ML-r2SCAN and PBEsol+U gives orthorhombic Ag2MnSiSe4 (space group Pmn2_1) a magnitude of the hydrostatic piezoelectric coefficient dh of 0.71 pC/N. ML-r2SCAN predicts that Hf10FeSb3As2 (space group I-43d) has an RMS Fermi velocity of 2.81 ×10⁵ m/s. ML-r2SCAN predicts that Mg4ZrTi3Pd3Pt (space group P-6m2) has a density of states at the Fermi level of 0.70 per eV per atom. ML-r2SCAN predicts that monoclinic SrMoZn3 (space group C2/m) has a ρ·λ of 32.2 ×10⁻¹⁶ Ω m². ML-r2SCAN gives tetragonal cadmium niobate (Cd2Nb2O7) (space group I-42d) an electronic dipole polarizability of 19.8 Å³ per formula unit. ML-r2SCAN gives monoclinic V20AsN3 (space group C2/c) a L* value of 80.6. ML-r2SCAN+rVV10 predicts that Sc2H2S (space group P-3m1) has an elastic stiffness C13 of 50 GPa. ML-r2SCAN predicts that hexagonal YZnSi (space group P6_3mc) has an elastic stiffness C44 of 78.9 GPa.